{"compound": "Pt with O in solid solution (850 K)", "method": "ML-r²SCAN", "free energy of grain boundary segregation [eV]": -0.46}